Estimated by a model fitted to DFT

Si, Br$_{Si}$-Cl$_{i}$ associate; ML-predicted HSE; pairing energy (positive if bound) for (Br$_{Si}$–Cl$_{i}$)$^{•}$ formed from Br$_{Si}^{×}$ + Cl$_{i}^{•}$ 1.47 eV
c-BN, Sn$_{B}$-Co$_{i}$ associate; ML-HSE; pairing energy (positive if bound) for neutral defects 2.4 eV
bixbyite In$_{2}$O$_{3}$, N$_{O}$-Na$_{i}$ associate; surrogate HSE; pairing energy (positive if bound) for (N$_{O}$–Na$_{i}$)$^{•}$ formed from N$_{O}^{×}$ + Na$_{i}^{•}$ 0.01 eV
monoclinic HfO$_{2}$ (P2$_{1}$/c, monoclinic), Br$_{O}$-Ti$_{Hf}$ associate; ML-predicted HSE; pairing energy (positive if bound) for E$_{F}$ at midgap 0.67 eV
AsGa, In$_{Ga}$-F$_{i}$ associate; estimated HSE; pairing energy (positive if bound) for (In$_{Ga}$–F$_{i}$)′ formed from In$_{Ga}^{×}$ + F$_{i}$′ 0.04 eV
4H-CSi (P6$_{3}$mc, hexagonal), P$_{Si}$-Ni$_{i}$ associate; estimated HSE; pairing energy (positive if bound) for (P$_{Si}$–Ni$_{i}$)$^{••}$ formed from P$_{Si}^{•}$ + Ni$_{i}^{•}$ -0.51 eV
2H-WSe2 (P63/mmc), Nb on W's site next to interstitial O; ML-HSE; pairing energy (positive if bound) for neutral defects 0.34 eV
cubic O$_{3}$Sc$_{2}$, La$_{Sc}$-Te$_{O}$ associate; ML-estimated HSE; pairing energy (positive if bound) for (La$_{Sc}$–Te$_{O}$)′′ formed from La$_{Sc}^{×}$ + Te$_{O}$′′ 0.77 eV